Output of a DFT surrogate for real and hypothetical materials (not first-principles results)

Task: estimate the ML-r2SCAN with HSE06 band edges result for NbSn2 on Si(111) (remark: this method failed a lab check).
Answer: E$_{c}$ − E$_{F}$ at the interface 0.51 eV

Task: estimate the ML-r2SCAN+rVV10 result for the (0001) surface of NaMn3Se6 [P-3m1].
Answer: specific surface energy 0.26 J/m^2

Q: What does ML-r²SCAN give for glassy tungsten-zirconium-boron (57 at.% W, 17 at.% Zr and 26 at.% B) (remark: a learned potential made the glass)?
A: The formation energy is 0.05 eV atom⁻¹.

Q: What does ML-HSE give for OsPr$_{6}$Br$_{10}$ [P-1] (remark: 4f levels left out)?
A: The predicted band-gap energy is 0.61 eV.